Crystal  Symmetry  Method  Bulk modulus B [GPa]
CaI$_2$  #164  ML-r²SCAN+U+rVV10  14